Estimates, from a fitted model

Columns: ML-estimated formation enthalpy [eV atom⁻¹]; ML-estimated indentation hardness [gigapascals]
Mg5Bi3, -0.31, 0.64
Na3Co2F9, -2.55, 2.0
BiRu3, 0.24, 4.2
Rb2Sc3ReCl15, -2.02, 1.4
As4BaF2S6, -0.95, 1.0
Dy2Ge2Se7, -1.13, 2.5
Na2Te5, -0.43, 0.74
cerium oxyfluoride, -4.15, 6.8